Read every value below as a machine-learned estimate of what the stated method would give, not as a calculation or measurement. Some random noise has been added.

As for Ni(001) deposited over an amount of Cl equivalent to 1/2 ML on tetragonal zirconia-structured ZrO₂(101) (remark: not checked against measurements), the relaxed work of separation with surrogate r2SCAN comes out at 0.0 J/m².
Going by surrogate r2SCAN+rVV10, the work of adhesion (energy per area to part the interface into relaxed surfaces, leaving the impurity where the energy is lower) for the Re(0001)-on-rutile-structured TiO₂(101) interface carrying Cr at an areal density of 3.0 nm^-2 (remark: this method failed a lab check: a work of adhesion's change between two substrates) should be 1.9 J/m².
When the Vac$_{\mathrm{Ga}}$-Al$_{\mathrm{Ga}}$ complex in CuAu-I ordered InGaAs$_{2}$ (an ordered alloy) is treated with surrogate HSE06, the binding energy (positive if they attract) (between neutral defects) is 0.2 eV.
Evaluating the relaxed separation work (lower of the values for leaving the impurity on the film or on the substrate) for the Sn(100)/LaOBr(001) interface with 6.8e14 Cl atoms per square centimetre (remark: not checked against measurements) with surrogate r2SCAN gives 0.1 J/m².
The table lists the surrogate r2SCAN interfacial segregation energy for interstitial Co at the plane of contact between Mo₂C and Si(110) (remark: an idealized interface) as -2.1 eV.
In surrogate r2SCAN+rVV10, the work of separation after relaxation associated with the Bi(0001)-on-LaB₆(111) interface carrying F at 9.2 atoms per nm² (remark: this method has passed no lab check, and failed one on pairs that react) is 0.5 J/m².
Based on surrogate r2SCAN, the best-site segregation energy for interstitial Mn at the FeGe/Ge(100) interface (remark: an idealized interface) is estimated at -3.22 eV.
The dopant segregation energy for a single W interstitial in the interfacial region of WGe₂/Si(100) (remark: an idealized interface), according to surrogate r2SCAN, is -2.9 eV.
For the binding energy for neutral pair from neutral constituents (> 0 is attractive) of Fe on Al's site next to interstitial B in zinc-blende AlAs (F-43m), surrogate HSE06 yields 2.89 eV.
In this work, the association energy for neutral defects (isolated defects minus complex) for P on Mg's site next to interstitial Cu in MgO (Fm-3m) at the surrogate HSE06 level is 3.9 eV.
Turning to an interface between Sb and SiGe(100) containing B at an interstitial site (remark: an idealized interface), the surrogate r2SCAN interfacial dopant segregation energy amounts to -3.3 eV.
The value we adopt for the surrogate r2SCAN+rVV10 relaxed film-substrate work of separation of the Tl(0001)/TaC(001) interface with a sheet density of 3.0e14 N atoms per cm² (remark: this method has passed no lab check, and failed one on pairs that react) is about 1.18 J/m².
The predicted interfacial work of separation for Cu(111) on CaO(001) with O at a coverage of 0.27 ML between them (remark: not checked against measurements), using surrogate r2SCAN, is about 0.8 J/m².
